Surrogate-model predictions

| crystal | system | method | remark | result |
|---|---|---|---|---|
| hafnon (hafnium orthosilicate) | Zn–Mg defect pair (Zn_Si–Mg_Si) | ML-predicted HSE | shallow levels aren't counted | charge-state transition level (2+/+) referenced to the VBM 0.1 eV |
| A-lanthanum(III) oxide | Mn–C defect pair (Mnᵢ–Cᵢ) | ML-estimated HSE | - | binding energy of the complex (Cᵢ⁴⁺ + Mnᵢ⁴⁺ ⇌ (Cᵢ–Mnᵢ)⁸⁺, positive means attraction) -1.86 eV |
| monoclinic gallia | N–C defect pair (N_O–C_O) | surrogate HSE | shallow levels aren't counted | charge-state transition level (4+/3+) under the CBM 3.23 eV |
| theta-aluminium oxide | S–P defect pair (S_O–P_Al) | ML-HSE | - | binding energy of the complex (neutral defects, positive means attraction) 0.83 eV |
| w-aluminium nitride | Cd–Ca defect pair (Cd_Al–Ca_Al) | ML-HSE | - | binding energy of the complex (EF at midgap, positive means attraction) -0.57 eV |
| ferroelectric orthorhombic hafnium dioxide | C–Be defect pair (C_Hf–Be_Hf) | surrogate HSE | - | binding energy of the complex (Be_Hf⁺ + C_Hf⁺ ⇌ (Be_Hf–C_Hf)²⁺, positive means attraction) 1.55 eV |
| c-elemental silicon | K–Ge defect pair (Kᵢ–Ge_Si) | ML-estimated HSE | - | binding energy of the complex (neutral defects, positive means attraction) 0.05 eV |
| c-indium sesquioxide | C–Nb defect pair (Cᵢ–Nb_In) | estimated HSE | shallow levels aren't counted | charge-state transition level (4+/2+) referenced to the VBM 1.53 eV |